{"compound": "Gd3GaS6", "space_group": "Cmc21", "system": "Er on Gd's site, in the growth that favours it most", "method": "ML-r2SCAN+rVV10 with HSE06 band edges", "remark": "further charges may be stable", "midgap formation energy [eV]": 0.08}
{"compound": "In4Ru4O13", "space_group": "F-43m", "system": "neutral O vacancy, O-rich", "method": "ML-DFT-r2SCAN", "E_form [eV]": 2.97}